Values estimated by a neural network:

Within ML-r2SCAN, Rh<sub>3</sub>AgCa<sub>2</sub> (space group #2) is found to have a lowest plasmon excitation energy of 8.7 eV. BaZrAs<sub>2</sub> (space group #122) was studied in ML-r2SCAN+rVV10 and r2SCAN, where its E<sub>b</sub> (hole polaron) equals 16.5 meV. La4PtAu3 (space group Pmm2) was studied in ML-r2SCAN, where its Im ε<sub>inter</sub> at ħω = 2 eV equals 10.1. Within ML-r2SCAN, Ba13Sr2 (space group P-1) is found to have a dip position in the reflection spectrum of 499 nm. Within ML-r2SCAN+rVV10 shifted to the HSE06 gap, AuAsCl4 (space group P21/c) is found to have a direct absorption coefficient at 589 nm of 0.0 per μm. FrFe(SO4)2 (space group R-3) was studied in ML-r2SCAN+U, where its ΔE to next CB (same spin) equals 0.03 eV. Within ML-r2SCAN, ScGa<sub>5</sub>Sb<sub>4</sub>Pt<sub>15</sub> (space group #47) is found to have a lowest plasmon excitation energy of 15.9 eV. Cd<sub>2</sub>Yb<sub>3</sub>Ge<sub>4</sub> (space group #12) was studied in ML-r2SCAN, where its Im ε<sub>inter</sub> at ħω = 1 eV equals 21.0. Within ML-r2SCAN, USi<sub>2</sub> (space group #70) is found to have a vibrational Helmholtz free energy at 1000 K of -349 meV atom⁻¹. Within ML-r2SCAN + spin-orbit coupling, BaPbHgN2I2 (space group Cm) is found to have an energy separation of the spin-split conduction bands of 27.2 meV. La2GaCuSi5PRu4 (space group P3m1) was studied in ML-r2SCAN, where its transverse acoustic velocity equals 3.28 km/s. Within ML-r2SCAN, TmScY<sub>2</sub>O<sub>6</sub> (space group #4) is found to have a centre of the most intense infrared absorption band of 343 cm-1. GaLiCl<sub>4</sub> (space group #88) was studied in ML-r2SCAN, where its estimated dE_g^dir/d ln V equals -0.30 eV. Ir<sub>8</sub>Mn (space group #139) was studied in ML-r2SCAN, where its dip position in the reflection spectrum equals 537 nm. Mg4GaIn5 (space group P-1) was studied in ML-r2SCAN, where its tensile modulus equals 42.1 GPa. A (001) slab of ordered BeTe<sub>0.6</sub>S<sub>0.4</sub> (space group #119) (from the bulk band edges) was studied in ML-HSE06, where its E<sub>vac</sub> − E<sub>CBM</sub> equals 3.02 eV.